Machine-learning estimates, not calculations

We ran estimated HSE06 on the Cd_Hf-O_i complex in o-HfO2 in Pca21 (remark: shallow levels aren't counted) and found that its +2/0 level, VBM-referenced is 0.84 eV. When Re replacing a Mo atom beside Mg on the Mo site in 2H-MoS2 in P63/mmc is calculated with surrogate HSE06 (remark: shallow levels aren't counted), the -2/-3 thermodynamic level (from VBM) is 1.44 eV. When Ni on Ge's site next to interstitial Be in argutite (GeO2) is calculated with estimated HSE06 (remark: shallow levels aren't counted), the transition level above valence band (+2/+1) is 0.29 eV. We ran estimated HSE06 on the Ti-on-Ga substitution paired with the Ga_i defect at nearest-neighbour distance in beta-Ga2O3 (remark: shallow levels aren't counted) and found that its +3/+1 ionization level above the VBM is 3.63 eV. When a complex of a Sn-on-Al substitution and interstitial vanadium in AlN is calculated with ML-estimated HSE06 (remark: shallow levels aren't counted), the (2+/1+) double donor level above the valence band is 3.26 eV. When the nearest-neighbour configuration of a single P atom replacing O and Y on the Al sublattice in α-Al2O3 in R-3c is calculated with surrogate HSE06 (remark: shallow levels aren't counted), the transition level above valence band (0/-1) is 3.85 eV. We ran ML-HSE06 on Ge on Si's site next to Li on Si's site in quartz (SiO2) in P3221 (remark: shallow levels aren't counted) and found that its ε(-2/-3) above the valence band maximum is 4.22 eV. We ran estimated HSE06 on Y on Si's site next to interstitial Cu in 4H-SiC (remark: shallow levels aren't counted) and found that its location of ε(+1/0) above the valence band edge is 0.42 eV. When one Ga atom in place of a host Si atom as a nearest neighbour of Ge occupying one Si site in beta-Si3N4 in P63/m is calculated with ML-predicted HSE06 (remark: shallow levels aren't counted), the location of ε(0/-1) above the valence band edge is 0.56 eV. When the nearest-neighbour configuration of the Nb_Zr substitutional defect and one Sn atom in place of a host Zr atom in monoclinic ZrO2 is calculated with ML-estimated HSE06 (remark: shallow levels aren't counted), the position of the 0/-1 level above the VBM is 4.13 eV. When one Cd atom in place of a host In atom and one Zn atom in place of a host In atom side by side in bixbyite In2O3 is calculated with surrogate HSE06 (remark: shallow levels aren't counted), the +2/+1 charge-state transition energy above the VBM is 0.1 eV. When a complex of the Ti-on-Hf substitution and a single P atom replacing O at nearest-neighbour separation in Hf0.5Zr0.5O2 in hafnia's polar orthorhombic form, with Hf and Zr in alternate (001) planes is calculated with surrogate HSE06 (remark: shallow levels aren't counted), the E(-1/-2) − E_VBM is 4.23 eV.